Estimated by a model fitted to DFT

Calculations on Fe at a Zr site paired with Ta substituting for Hf in HfZrO4 [Pc] (an ordered alloy) with ML-predicted HSE06 yield a binding energy associated with Fe_Zr(-2) + Ta_Hf(0) → Fe_Zr–Ta_Hf(-2) of 0.24 eV.
Calculations on silver replacing silicon neighboring vanadium replacing silicon in 4H-silicon carbide with ML-estimated DFT-HSE06 yield a binding energy (neutral defects, energy cost of separating the pair) of 1.11 eV.
Calculations on a complex of calcium at a hafnium site and tellurium on the oxygen site in HfO2 [Pca21] with ML-HSE06 yield a complex binding energy for total charge +2 of 2.45 eV.
With ML-predicted HSE06, we obtain for the Fe_Al-Si_Al complex in θ-Al2O3 [C2/m] a binding energy, neutral complex from neutral partners of 2.95 eV.